Rough figures, taken from calculations and perturbed at random

Q: What does approximate HSE06 hybrid DFT give for manganese hopping between interstitial positions in orthorhombic Si₂N₂O (space group No. 36) (doubly positive, unpaired electrons: 5)?
A: The energy barrier for migration along [0 0 1] is 0.76 eV.

Task: estimate the approximate r2SCAN meta-GGA result for Al migration by the interstitial mechanism in GeO2 (space group P3121) (α-quartz, charge +3).
Answer: energy barrier for migration along [0 0 1] 0.28 eV